Surrogate-model predictions

Calculations on Ca2Nb2O7(110) grown on BaTiF6(10-10) with ML-estimated r2SCAN+rVV10 yield a work of separation of 0.4 J/m².

With ML-estimated r2SCAN+rVV10, we obtain for TiN(100) grown on LaMg2(110) a work of separation of 1.69 J/m².

With ML-estimated r2SCAN+rVV10, we obtain for Fe2B(101) grown on MgI2(0001) (remark: this method failed a lab check: work of separation) a work of separation of 0.08 J/m².

With ML-estimated r2SCAN+rVV10, we obtain for TiC(100) grown on YNiSb(110) (remark: this method failed a lab check: work of separation) a work of separation of 1.93 J/m².